Estimates from a network trained on simulations for materials that may not exist.

1. interface between RuAl(110) and NaTaO$_{3}$(001): ML-r²SCAN+rVV10 with HSE06 band edges electron barrier 0.34 eV
2. interface between Ir(111) and BeO(11$\bar{2}$0): ML-r²SCAN+rVV10 with HSE06 band edges electron barrier 5.76 eV
3. interface between Os(0001) and CaSnO$_{3}$(001): ML-r²SCAN+rVV10 with HSE06 band edges electron barrier 0.88 eV
4. interface between Na(110) and Na$_{2}$O(110): ML-r²SCAN+rVV10 with HSE06 band edges electron barrier 0.38 eV